LaPd2 (Fd-3m) by ML-r2SCAN -> ρ(300 K) 30.2 μΩ cm
Ti3V2Fe3C2N4 (Cmc21, no. 36) by ML-r2SCAN -> ρ(300 K) 90 μΩ cm
Ca3LaSn2N2 (Pm, no. 6) by ML-r2SCAN -> ρ(300 K) 58 μΩ cm
Zr3Zn3C (Fd-3m, no. 227) by ML-r2SCAN -> ρ(300 K) 190 μΩ cm
Y9Sc4In5C5 (I4/mmm, no. 139) by ML-r2SCAN -> ρ(300 K) 88 μΩ cm
SmPd4Ag5 (P4/mmm, no. 123) by ML-r2SCAN -> ρ(300 K) 7.5 μΩ cm
In4W6N9 (R3m, no. 160) by ML-r2SCAN -> ρ(300 K) 35.9 μΩ cm
La2YSb3 (P-3m1, no. 164) by ML-r2SCAN -> ρ(300 K) 35.7 μΩ cm